{"formula": "GaZn7Ca2", "sg": "P-4m2", "xc": "ML-DFT-r2SCAN", "C44 [GPa]": 28.0}
{"formula": "HfY2MgO6", "sg": "R3", "xc": "ML-r²SCAN+U", "C44 [GPa]": 69.2}
{"formula": "SnAgIn4Ba2", "sg": "P-43m", "xc": "ML-DFT-r2SCAN", "C44 [GPa]": 20.3}
{"formula": "FeCo3VO8", "sg": "C2/m", "xc": "ML-r²SCAN+U", "C44 [GPa]": 68.9}